crystal & symmetry & functional & result \\
\hline
Ag2MgSe2 & P42/mbc & ML-r2SCAN meta-GGA & effective mass of a hole (m*_h) 0.7 m0 \\
Ca₂GeSe₄ & No. 62 & ML-r2SCAN+rVV10 & effective mass of a hole (m*_h) 1.4 m0 \\
Cs2KPaF8 & I-4m2 & ML-r2SCAN meta-GGA & effective mass of a hole (m*_h) 17 m0 \\
O₅ScYZr & No. 99 & ML-r2SCAN meta-GGA & effective mass of a hole (m*_h) 1.9 m0 \\
AgLiO₈Re₂ & No. 2 & ML-r2SCAN meta-GGA & effective mass of a hole (m*_h) 6 m0 \\
Br₁₂Na₄TcTh & No. 4 & ML-r2SCAN+rVV10 & effective mass of a hole (m*_h) 8 m0 \\
BrCuH₁₃N₂O₂Si₁₃ & No. 2 & ML-r2SCAN+rVV10 & effective mass of a hole (m*_h) 5 m0 \\
C₂₆H₂₄Cl₆Sb₂O₂Pt & No. 2 & ML-r2SCAN+rVV10 & effective mass of a hole (m*_h) 10 m0 \\
Ba₃N₃Sc & No. 62 & an ML model of a calculation of effective masses (r2SCAN on HSE06's structure, without spin-orbit coupling) & average effective mass of holes 2.6 m0 \\
OPr₂S₂ & No. 14 & ML-r2SCAN meta-GGA & effective mass of a hole (m*_h) 1.2 m0 \\
Cs₂CuGaLi₂Se₄ & No. 21 & ML-r2SCAN meta-GGA & effective mass of a hole (m*_h) 1.7 m0 \\
Ba₃Br₂Te₂ & No. 12 & ML-r2SCAN+rVV10 & effective mass of a hole (m*_h) 1.6 m0 \\